ML estimates for known or invented materials (not calculations)

Al<sub>8</sub>SiSnSe<sub>16</sub> (space group R-3); ML-r2SCAN+rVV10; shear modulus 23.2 GPa